Formula & Symmetry & System & Functional & Remark & Result \\
\hline
triclinic YTcGe₂₄O₅₁ & #2 & - & ML-r²SCAN & - & predicted E_gap 0.8 eV \\
orthorhombic Sc₃GaTe₆ & #36 & Ga antisite on the Te site & ML-DD-RSH-CAM & further charges may be stable & (+/0) donor level above the valence band 1.0 eV \\
orthorhombic ScBC & #63 & neutral C vacancy, at the C-rich extreme & ML-r²SCAN & - & E_f 1.6 eV \\
orthorhombic K₈Ir₆RhAuS₁₆ & #29 & - & ML-r2SCAN+rVV10 & - & mean linear CTE at 300 K 13 ×10⁻⁶ K⁻¹ \\
K4Ni2SnSi9S24 & P4/n & - & ML-HSE & - & predicted E_gap 2.7 eV \\
F impurity in HCP Co at T = 500 K & - & - & ML-r²SCAN & - & Gibbs energy of GB segregation -1.2 eV \\
cubic La₂Zr₂O₇ & #227 & Cl atom occupying an O lattice site & ML-r2SCAN with HSE06 band edges & further charges may be stable & (0/−) acceptor level above the valence band 4.8 eV \\
1L-HfS₂ in contact with Tl(101̄0) & - & - & ML-r2SCAN+rVV10 with HSE06 band edges & this method failed a lab check & electron injection barrier 0.2 eV \\